Compound; Theory; Remark; Result
amorphous Hf–Sc–O–N (26.9 at.% Hf, 13.2 at.% Sc, 32.3 at.% O and 27.5 at.% N); ML-r²SCAN with HSE06's shift; "a learned potential made the glass; this method failed a lab check"; estimated Tauc gap 3.3 eV
ZrO2 with a CoIn metal gate; ML-r2SCAN; "a learned potential made the glass; this method failed a lab check"; gate electrode EWF 4.0 eV